Rough figures, taken from calculations and perturbed at random

We ran approximate HSE06 on the In interstitial in the +1 charge state in HfO2 (monoclinic) and found that its energy barrier for diffusion (excluding formation) (within the (1 0 0) plane) is 2.05 eV.